Estimated by a model fitted to DFT

P6/mmm AlB2(10-11) on F-43m GaSb(100); estimated r2SCAN+rVV10 (remark: this method failed a lab check: work of separation); W_sep 1.2 J/m2
ScTe(10-13)/NiMnSb(111); estimated r2SCAN+rVV10; W_sep 2.1 J/m2
Hf5Te4(100)/NdAlO3(10-14); estimated r2SCAN+rVV10 (remark: this method failed a lab check: work of separation); W_sep 0.9 J/m2
Th(100)/MgO(100); estimated r2SCAN+rVV10 (remark: this method failed a lab check: work of separation); W_sep 0.7 J/m2
CoPt(001)/V5Si3(100); estimated r2SCAN+rVV10; W_sep 5.1 J/m2
FeSi(110)/BaS(100); estimated r2SCAN+rVV10; W_sep 0.9 J/m2
Au(111)/YPd3(100); estimated r2SCAN+rVV10; W_sep 3 J/m2
CuTe(001)/BaO(100); estimated r2SCAN+rVV10 (remark: this method failed a lab check: work of separation); W_sep 0.3 J/m2
Cmcm TiSi2(010) on Aem2 Ta3S2(010); estimated r2SCAN+rVV10; W_sep 1.3 J/m2
SmRh(111)/FeSe2(001); estimated r2SCAN+rVV10 (remark: this method failed a lab check: work of separation); W_sep 2.6 J/m2
monoclinic MoO2(010)/Ca3BiN(110); estimated r2SCAN+rVV10 (remark: this method failed a lab check: work of separation); W_sep 1.2 J/m2
TiSb2(112)/MgF2(101); estimated r2SCAN+rVV10 (remark: this method failed a lab check: work of separation); W_sep 0.6 J/m2
Pm-3m BaNbO3(100) on P42/mnm CoGa3(001); estimated r2SCAN+rVV10; W_sep 2.2 J/m2
CaAg(010)/PtSn2(110); estimated r2SCAN+rVV10; W_sep 1.8 J/m2
P-62m Pd2Ge(10-10) on I4/mcm Zr2Si(101); estimated r2SCAN+rVV10; W_sep 3.5 J/m2
Ac(100)/MnSb(10-10); estimated r2SCAN+rVV10; W_sep 2 J/m2